Surrogate-model predictions

## hexagonal Cd(0001)/marcasite-type NiSb2(101)
ML-predicted r2SCAN+rVV10 results
ideal work of separation (W_sep): 1.01 J/m^2

## cubic Sc4C3(110)/monoclinic In2Ge2O7(110)
ML-predicted r2SCAN+rVV10 results
ideal work of separation (W_sep): 3.36 J/m^2

## Be(0001)–corundum-structured Ga2O3(0001) interface
ML-predicted r2SCAN+rVV10 results
remark: this method failed a lab check: a work of adhesion's change between two substrates
separation work: 1.61 J/m^2

## hexagonal MgB2(0001)/rhombohedral Bi(0001)
ML-predicted r2SCAN+rVV10 results
ideal work of separation (W_sep): 1.05 J/m^2

## hexagonal NbSe2(0001)/B2 ErMg(111)
ML-predicted r2SCAN+rVV10 results
ideal work of separation (W_sep): 2.78 J/m^2

## cubic ZrRu(110)/tetragonal WSi2(110)
ML-predicted r2SCAN+rVV10 results
ideal work of separation (W_sep): 4.21 J/m^2

## hexagonal La(0001)/orthorhombic InGaN2(110) [wurtzite (10-10)]
ML-predicted r2SCAN+rVV10 results
remark: this method failed a lab check: work of separation
ideal work of separation (W_sep): 2.76 J/m^2

## cubic ScAl3(111)/hexagonal Ru(10-11)
ML-predicted r2SCAN+rVV10 results
ideal work of separation (W_sep): 4.75 J/m^2

## hexagonal MoN(10-10)/tetragonal AgIn5Se8(001)
ML-predicted r2SCAN+rVV10 results
remark: this method failed a lab check: work of separation
ideal work of separation (W_sep): 0.79 J/m^2

## CsCl-type TmTl(100)/hexagonal MoS2(0001)
ML-predicted r2SCAN+rVV10 results
remark: this method failed a lab check: work of separation
ideal work of separation (W_sep): 1.99 J/m^2

## tetragonal AgGaS2(101)/hexagonal InN(11-20)
ML-predicted r2SCAN+rVV10 results
ideal work of separation (W_sep): 1.03 J/m^2

## bcc Ta(100)/rhombohedral Th3N4(0001)
ML-predicted r2SCAN+rVV10 results
remark: this method failed a lab check: work of separation
ideal work of separation (W_sep): 3.07 J/m^2

## trigonal SiTe2(0001)/hexagonal Cr2AlC(10-10)
ML-predicted r2SCAN+rVV10 results
ideal work of separation (W_sep): 1.14 J/m^2

## Pm-3m ScPd3(100) on Pm-3m TbHg(100)
ML-predicted r2SCAN+rVV10 results
ideal work of separation (W_sep): 3.37 J/m^2

## Cd(0001)–ZnO(10−10) interface
ML-predicted r2SCAN+rVV10 results
remark: this method failed a lab check: a work of adhesion's change between two substrates
separation work: 0.88 J/m^2

## tetragonal WSi2(001)/tetragonal SnF4(001)
ML-predicted r2SCAN+rVV10 results
remark: this method failed a lab check: work of separation
ideal work of separation (W_sep): 1.45 J/m^2

## CrB-type NiB(111)/tetragonal CuAu(110)
ML-predicted r2SCAN+rVV10 results
ideal work of separation (W_sep): 2.89 J/m^2

## chalcopyrite CuInTe2(110)/cubic GeTe(100)
ML-predicted r2SCAN+rVV10 results
ideal work of separation (W_sep): 0.48 J/m^2

## cubic PbS(100)/cubic GaAs(100)
ML-predicted r2SCAN+rVV10 results
ideal work of separation (W_sep): 0.77 J/m^2

## Fm-3m KI(110) on Pm-3m ScF3(110)
ML-predicted r2SCAN+rVV10 results
ideal work of separation (W_sep): 0.58 J/m^2

## CsCl-type TmTl(100)/orthorhombic Sr2Ge(001)
ML-predicted r2SCAN+rVV10 results
remark: this method failed a lab check: work of separation
ideal work of separation (W_sep): 1.51 J/m^2

## tetragonal PtS(110)/zircon-type YVO4(110)
ML-predicted r2SCAN+rVV10 results
ideal work of separation (W_sep): 0.68 J/m^2

## Au(001)–OsB2(110) interface
ML-predicted r2SCAN+rVV10 results
remark: this method has passed no lab check, and failed one on pairs that react
separation work: 2.78 J/m^2

## orthorhombic Ag3Sn(001)/hexagonal NbN(10-10)
ML-predicted r2SCAN+rVV10 results
ideal work of separation (W_sep): 1.15 J/m^2

## cubic Mo3Ga(110)/orthorhombic RuAs2(010)
ML-predicted r2SCAN+rVV10 results
remark: this method failed a lab check: work of separation
ideal work of separation (W_sep): 3.23 J/m^2

## trigonal La2O2S(01-11)/γ-Li3PO4(100)
ML-predicted r2SCAN+rVV10 results
ideal work of separation (W_sep): 0.59 J/m^2

## hexagonal CaIn2P2(0001)/tetragonal Cu2S(102)
ML-predicted r2SCAN+rVV10 results
ideal work of separation (W_sep): 1.29 J/m^2

## tetragonal LaOF(100)/monoclinic Ga2O3(100)
ML-predicted r2SCAN+rVV10 results
ideal work of separation (W_sep): 1.08 J/m^2

## AgMg(110)–polar orthorhombic hafnia-structured HfO2(210) interface
ML-predicted r2SCAN+rVV10 results
remark: this method failed a lab check: a work of adhesion's change between two substrates
separation work: 1.32 J/m^2

## tetragonal BaHI(001)/rock-salt MgO(100)
ML-predicted r2SCAN+rVV10 results
ideal work of separation (W_sep): 0.23 J/m^2

## orthorhombic Y3Ge4(001)/tetragonal MoO2(100)
ML-predicted r2SCAN+rVV10 results
ideal work of separation (W_sep): 1.8 J/m^2

## CoAl(110)–W-terminated W2B(001) interface
ML-predicted r2SCAN+rVV10 results
remark: this method has passed no lab check, and failed one on pairs that react
separation work: 5.12 J/m^2